Machine-learning estimates, not calculations

- wurtzite ZnO (space group P63mc), Sn on Zn's site next to interstitial Mn: ML-predicted hybrid DFT (HSE06) (remark: shallow levels aren't counted) charge-state transition level (+1/+2) referenced to the VBM 1.91 eV
- 4H-carborundum, boron-for-carbon substitution paired with an indium-for-silicon substitution: estimated hybrid DFT (HSE06) E_bind (p-type limit, E_F = E_v, positive = bound) 1.36 eV
- α-Al2O3 (space group R-3c), Y on Al's site next to interstitial Ni: surrogate hybrid DFT (HSE06) E_bind (p-type limit, E_F = E_v, positive = bound) -0.1 eV
- MoS2 (molybdenum(IV) sulfide) (space group No. 194), interstitial vanadium diffusion, bulk 2H, q = +2: ML-estimated DFT (r2SCAN) migration barrier 1.41 eV
- ZrSiO4 (space group I41/amd), interstitial Cl next to interstitial N: ML-predicted hybrid DFT (HSE06) E_bind (Cl(i)^{×} + N(i)′ → (Cl(i)–N(i))′, positive = bound) 1.08 eV
- monoclinic HfO2 (space group P21/c), vacancy of O next to interstitial Mn: ML-predicted hybrid DFT (HSE06) E_bind (n-type limit, E_F = E_c, positive = bound) 1.05 eV
- cubic gallium(III) arsenide, nitrogen-for-arsenic substitution paired with a niobium-for-gallium substitution: estimated hybrid DFT (HSE06) E_bind (N(As)^{×} + Nb(Ga)^{×} → (N(As)–Nb(Ga))^{×}, positive = bound) 0.5 eV
- bixbyite indium sesquioxide, indium vacancy paired with nickel at an interstitial site: ML-hybrid DFT (HSE06) E_bind (neutral pair from neutral constituents, positive = bound) 3.74 eV
- La2O3 (lanthanum(III) oxide) (space group No. 164), Sn(i) diffusion, hexagonal, q = +2: estimated DFT (r2SCAN) migration barrier 1.25 eV
- MgO (magnesia) (space group No. 225), magnesium vacancy paired with manganese at an interstitial site: ML-predicted hybrid DFT (HSE06) (remark: shallow levels aren't counted) charge-state transition level (−1/0) referenced to the VBM 4.24 eV
- Cu (copper) (space group No. 225), diffusion of the Na(Cu)-V(Cu) complex, fcc: ML-predicted DFT (r2SCAN) migration barrier 0.95 eV
- beta-trisilicon tetranitride, lithium-for-silicon substitution paired with a tin-for-silicon substitution: ML-estimated hybrid DFT (HSE06) E_bind (Li(Si)′′′ + Sn(Si)′′ → (Li(Si)–Sn(Si))′′′′′, positive = bound) -1.83 eV
- alpha-quartz SiO2 (space group P3221), Ag on Si's site next to B on Si's site: ML-hybrid DFT (HSE06) E_bind (n-type limit, E_F = E_c, positive = bound) -1.73 eV
- Y3Al5O12 (yttrium aluminum garnet) (space group No. 230), Ni(i) diffusion, garnet, q = +1: ML-estimated DFT (r2SCAN) migration barrier 0.61 eV
- rutile titania (space group No. 136), potassium-for-titanium substitution paired with an oxygen antisite on the titanium site: ML-predicted hybrid DFT (HSE06) (remark: shallow levels aren't counted) charge-state transition level (−3/−1) referenced to the VBM 1.4 eV
- wurtzite gallium(III) nitride (space group No. 186), germanium-for-gallium substitution paired with a niobium-for-gallium substitution: estimated hybrid DFT (HSE06) (remark: shallow levels aren't counted) charge-state transition level (+2/+3) referenced to the VBM 1.61 eV
- C (carbon) (space group No. 227), tin substitutional paired with nickel at an interstitial site: ML-estimated hybrid DFT (HSE06) E_bind (Sn(C)^{×} + Ni(i)^{•} → (Sn(C)–Ni(i))^{•}, positive = bound) 0.38 eV
- wurtzite aluminium nitride, aluminum vacancy paired with a nitrogen interstitial: ML-estimated hybrid DFT (HSE06) E_bind (V(Al)^{×} + N(i)^{•} → (V(Al)–N(i))^{•}, positive = bound) 3.82 eV
- beta-gallia, carbon-for-oxygen substitution paired with a sodium-for-gallium substitution: ML-predicted hybrid DFT (HSE06) E_bind (neutral pair from neutral constituents, positive = bound) 4.16 eV
- monoclinic zirconium oxide (space group No. 14), indium-for-zirconium substitution paired with manganese at an interstitial site: surrogate hybrid DFT (HSE06) E_bind (In(Zr)′ + Mn(i)^{•} → (In(Zr)–Mn(i))^{×}, positive = bound) 0.53 eV
- elemental silicon-I, tellurium substitutional paired with copper at an interstitial site: ML-estimated hybrid DFT (HSE06) E_bind (Te(Si)^{••} + Cu(i)^{•} → (Te(Si)–Cu(i))^{•••}, positive = bound) -0.7 eV
- tetragonal germanium oxide, cadmium-for-germanium substitution paired with a gallium-for-germanium substitution: ML-predicted hybrid DFT (HSE06) E_bind (p-type limit, E_F = E_v, positive = bound) 0.56 eV
- CaF2 (calcium difluoride) (space group No. 225), diffusion of the Re(Ca)-V(Ca) complex, fluorite-type, q = +1: ML-predicted DFT (r2SCAN) migration barrier 3 eV
- ordered Hf0.5Zr0.5O2 (space group No. 7), oxygen vacancy paired with manganese at an interstitial site, ordered alloy structure: ML-hybrid DFT (HSE06) (remark: shallow levels aren't counted) charge-state transition level (−2/−1) referenced to the VBM 5.13 eV